Machine-learning estimates, not calculations

Formula, Space group, Case, Theory, Remark, Result
wurtzite GaN, P6_3mc, defect pair of substitutional F on the N site and substitutional Y on the Ga site, surrogate DFT-HSE06, -, binding energy (positive if they attract) (between neutral defects) 0.8 eV
HfO2, Pca21, Sr on Hf's site next to W on Hf's site, surrogate DFT-HSE06, shallow levels aren't counted, transition level above valence band (-6/-8) 5.96 eV
3C-SiC, F-43m, defect pair of substitutional S on the C site and interstitial N, surrogate DFT-HSE06, -, binding energy (positive if they attract) (Fermi level at the conduction band's bottom) 1.04 eV